MgIn2SnO6 (space group Ibca)
functional: ML-r2SCAN+rVV10
modulus of rigidity: 70 GPa

Sc9Sn3C2 (space group P-3m1)
functional: ML-DFT (r2SCAN)
modulus of rigidity: 60 GPa

PbPuSe2 (space group R-3m)
functional: ML-r2SCAN+rVV10
modulus of rigidity: 21.8 GPa

Mg4RhPd2Au (space group R-3m)
functional: ML-DFT (r2SCAN)
modulus of rigidity: 38.8 GPa

Hf2WO7 (space group P-1)
functional: ML-DFT (r2SCAN)
modulus of rigidity: 76 GPa

AlGa6Ni4Sn6Au (space group P4mm)
functional: ML-DFT (r2SCAN)
modulus of rigidity: 31.7 GPa

Hf3C2O (space group Immm)
functional: ML-DFT (r2SCAN)
modulus of rigidity: 171 GPa

Ca3Mn6Ga6Ge2Pt10 (space group R3m)
functional: ML-DFT (r2SCAN)
modulus of rigidity: 37.5 GPa

NiVPd(AsPd4) (space group C2/c)
functional: ML-r2SCAN+U
modulus of rigidity: 48.0 GPa

Zn2Sb4Te3 (space group P-3m1)
functional: ML-r2SCAN+D4
modulus of rigidity: 16.8 GPa

CoTiTa2O8 (space group P1)
functional: ML-r2SCAN+U
modulus of rigidity: 81 GPa

CaZrRh (space group P4/nmm)
functional: ML-DFT (r2SCAN)
modulus of rigidity: 18.9 GPa